Estimates from a network trained on simulations for materials that may not exist.

ML-r²SCAN gives Na2InF5 (space group Cmcm) a first-order pressure coefficient of the electronic gap of 38 meV/GPa.
ML-r2SCAN+rVV10 shifted to the HSE06 gap gives Sr(BF4)2 (space group C2/m) an absorption coefficient at 589 nm from direct transitions of 0.0 per μm.
ML-r²SCAN gives Sr2BiAlS5 (space group Cmc21) a maximum thin-film energy harvesting figure of merit of 0.89 GPa.
ML-r2SCAN with HSE06 band edges predicts that a vacancy on the Si sublattice (V_{Si}) in ordered MgSi0.5Sn0.5As1.5P0.5 (space group C2) (at the chemical potential limit most favorable to the defect) (remark: further charges may be stable) has a formation energy at the VBM for charge state -1 of 3.56 eV.